Approximate values from a learned model for real and hypothetical materials (not simulated directly):

[ML-r2SCAN+U] Ca7NiO8 (space group P4/mmm, no. 123): bulk modulus = 124 GPa
[ML-r2SCAN+rVV10] silver(I) molybdate (space group Cmcm, no. 63): bulk modulus = 67 GPa
[ML-r2SCAN meta-GGA] Sr4GeN3 (space group P63/mmc, no. 194): bulk modulus = 56 GPa
[ML-r2SCAN meta-GGA] YZn2Sb (space group Fm-3m, no. 225): bulk modulus = 68 GPa
[ML-r2SCAN meta-GGA] Ni7GaP2 (space group I4/mmm, no. 139): bulk modulus = 203 GPa
[ML-r2SCAN+U] NiIn2GeO6 (space group R3, no. 146): bulk modulus = 189 GPa
[ML-r2SCAN meta-GGA] Mg6AsPd3Ru6 (space group Cmmm): bulk modulus = 138 GPa
[ML-r2SCAN+rVV10] ordered Al1.5In0.5S3 (space group R-3m, no. 166): bulk modulus = 64 GPa
[ML-r2SCAN meta-GGA] Th3SiBi2 (space group P-3m1, no. 164): bulk modulus = 78 GPa
[ML-r2SCAN+rVV10] Ca5Sb2OS (space group P4/mmm, no. 123): bulk modulus = 54 GPa
[ML-r2SCAN meta-GGA] LaMgZn4 (space group P6/mmm, no. 191): bulk modulus = 66 GPa
[ML-DFT (PBEsol)] MnCu3Zn4 (space group Pmma, no. 51): bulk modulus = 136 GPa
[ML-r2SCAN meta-GGA] La2Pd5Zn (space group P-3m1, no. 164): bulk modulus = 104 GPa
[ML-r2SCAN meta-GGA] SrPd2S4 (space group P21/m, no. 11): bulk modulus = 54 GPa
[ML-r2SCAN meta-GGA] CaMgS2 (space group I41/amd, no. 141): bulk modulus = 67 GPa
[ML-r2SCAN meta-GGA] Ba2Pt4P3 (space group P-62m): bulk modulus = 105 GPa